Estimated by a model fitted to DFT

{"compound": "4H-silicon carbide", "space_group": "P63mc", "system": "complex formed by a Cu interstitial defect and a vanadium dopant on a Si site", "method": "surrogate HSE", "remark": "shallow levels aren't counted", "ε(0/-1) − Ev [eV]": 3.01}
{"compound": "θ-alumina", "system": "complex formed by a W dopant on an Al site and a B dopant on an Al site", "method": "ML-predicted HSE", "pair binding energy ((B_{Al}-W_{Al})^-1 from B_{Al}^0 + W_{Al}^-1, > 0 is attractive) [eV]": 0.49}
{"compound": "beta-gallium oxide", "space_group": "C2/m", "system": "complex formed by a Zn dopant on a Ga site and a B dopant on a Ga site", "method": "surrogate HSE", "remark": "shallow levels aren't counted", "Ec − ε(0/-1) [eV]": 2.93}
{"compound": "hafnium oxide", "space_group": "Pca21", "system": "complex formed by a Sn dopant on a Hf site and a C dopant on an O site", "method": "estimated HSE", "pair binding energy (neutral pair from neutral constituents, > 0 is attractive) [eV]": 0.95}
{"compound": "baddeleyite (zirconia)", "system": "complex formed by a W dopant on a Zr site and a Fe dopant on a Zr site", "method": "ML-predicted HSE", "remark": "shallow levels aren't counted", "ε(+2/+1) − Ev [eV]": 0.89}
{"compound": "beta-silicon nitride", "space_group": "P63/m", "system": "complex formed by a Fe interstitial defect and a C dopant on a Si site", "method": "ML-estimated HSE", "remark": "shallow levels aren't counted", "ε(+2/+1) − Ev [eV]": 1.17}
{"compound": "alpha-quartz SiO2", "space_group": "P3221", "system": "Mg on Si's site next to interstitial O", "method": "ML-predicted HSE", "remark": "shallow levels aren't counted", "ε(0/-1) − Ev [eV]": 2.66}
{"compound": "HfZrO4", "space_group": "Pc", "system": "Ca on Hf's site next to N on O's site, an ordered alloy", "method": "surrogate HSE", "remark": "shallow levels aren't counted", "ε(+2/+1) − Ev [eV]": 1.69}